Machine-learning estimates, not calculations

formula	functional	ideal work of separation (W_sep) [J m-2]
I4/mmm NbGa3(101) on I4/mcm W5Si3(100)	surrogate r2SCAN+rVV10	2.8